ZrW$_3$Re$_4$N$_{12}$ (space group C2/m) was studied in ML-r²SCAN, where its Drude plasma energy ħΩ_p equals 1.5 eV.
AgGa$_2$Sn (space group P4/mmm) was studied in ML-r²SCAN, where its Drude plasma energy ħΩ_p equals 9.0 eV.
cubic perovskite ScRh$_3$B was studied in ML-r²SCAN+rVV10, where its Drude plasma energy ħΩ_p equals 3.6 eV.
Within ML-r²SCAN, Sc$_6$Rh$_8$Hg$_3$ (space group P4/mmm) is found to have a Drude plasma energy ħΩ_p of 3.6 eV.
MnRh$_2$Al$_{10}$ (space group Cmcm) was studied in ML-r²SCAN, where its Drude plasma energy ħΩ_p equals 2.2 eV.
Within ML-r²SCAN, ZrCu2Cr (space group Fm-3m) is found to have a Drude plasma energy ħΩ_p of 3.8 eV.
Ba$_7$PtAu$_3$ (space group Cm) was studied in ML-r²SCAN, where its Drude plasma energy ħΩ_p equals 1.7 eV.
Within ML-r²SCAN, Cu$_5$Au$_2$Ge (space group I4/mmm) is found to have a Drude plasma energy ħΩ_p of 7.0 eV.